Estimates, from a fitted model

# ML-estimated Debye temperature θ_D [K]; ML-estimated modulus of elasticity [GPa]; ML-estimated enthalpy of formation [eV/atom]
YbNiN (P-62m) | 330, 183, -1.05
orthorhombic VPIr (Pnma) | 420, 282, -0.73
BeNbB | 850, 478, -0.67
In2Co3 | 290, 136, 0.01
Al12DySc3 | 530, 154, -0.46
CaBa3PtO6 | 330, 127, -2.52
Ce(SbS2)3 | 230, 48.1, -0.79
Ta2V3.29Si0.71 | 380, 255, -0.28